We used a machine-learned model to estimate what the named method would give for every value below; these are not calculations or measurements. Some random noise has been added.

With exchange and correlation described by estimated r2SCAN, the interface segregation energy for W (bcc) on Ge(001) with substitutional S on the Ge site at the interface (remark: an idealized interface) is -3.1 eV.
Within estimated r2SCAN+rVV10, the relaxed work of separation for Li(110) on α-silicon nitride-type Si3N4(0001) with 2/3 ML of O between them (remark: this method failed its lab check) comes to 2.1 J/m².
Evaluating the interstitial detachment energy (cost of moving the added interstitial far from the cluster, all species neutral) for a single Zn interstitial added to a vacancy whose nearest neighbours include two N in silicon with estimated HSE06 gives 3.96 eV.
Density functional theory with estimated r2SCAN puts the interfacial dopant segregation energy for a single Mn interstitial at the Lu5Si3/Si(001) interface (remark: an idealized interface) at -2.37 eV.
With estimated r2SCAN, the solute segregation energy (energy with the dopant at its preferred interface site less that with it in the semiconductor) for a single Sn atom replacing Si at an interface site in the ZrPt3/Si(111) stack (remark: an idealized interface) is -0.6 eV.
The entry for interstitial Ni and substitutional Hf side by side in germanium records the estimated HSE06 pair dissociation energy (energy needed to split the neutral pair into isolated neutral defects) as about 0.9 eV.
The estimated HSE06 number for the defect-defect binding energy of Hf on the Ge sublattice and an extra Al atom between lattice sites on neighbouring sites in SiGe, ordered as zinc blende (the real alloy is random) (remark: all defects neutral) is 2.84 eV.
System: the Rh(111)/MnP-type PtSi(011) stack with O at 3.2 atoms per nm² between the layers (remark: not checked against measurements); functional: estimated r2SCAN; work of separation after relaxation: 2.1 J/m2.
We consider the Co_i defect at the interface that Si(001) forms with Au (remark: an idealized interface), for which the estimated r2SCAN dopant segregation energy is -0.9 eV.
The estimated HSE06 prediction for the pairwise binding energy of a single Se atom replacing O as a nearest neighbour of N substituting for O in Hf0.5Zr0.5O2 in hafnia's polar orthorhombic form, with Hf and Zr in alternate (001) planes (remark: all defects neutral) is about 0.5 eV.
The predicted pair binding energy for the N_Sb substitutional defect and Ag on the Ga sublattice in adjacent positions in the zinc-blende GaSb lattice (remark: all defects neutral), using estimated HSE06, is 0.89 eV.
In the case of a film of Ag(001) on NbSi2(11-21) (C40 structure) with 12.9 atoms/nm² of N at the interface (remark: this method has passed no lab check, and failed one on pairs that react), the work of adhesion (energy per area to part the interface into relaxed surfaces, leaving the impurity where the energy is lower) from estimated r2SCAN+rVV10 is about 0.9 J/m2.
For the complex binding energy (sum of the two neutral formation energies minus that of the neutral pair) for a single Ba atom replacing Ga directly beside Ge substituting for Ga in GaSb, the estimated HSE06 value is 1.1 eV.
Applied to the 1NN complex of one Ru atom in an interstitial position with an extra Pd atom between lattice sites in silicon, estimated HSE06 gives the binding energy (drop in energy from two distant neutral defects to one neutral pair) as 1.35 eV.
For the dopant segregation energy of a single Zn atom replacing Si at the Si(111) face beneath a layer of CoSi2 (fluorite type) (remark: an idealized interface), estimated r2SCAN yields about -1.6 eV.
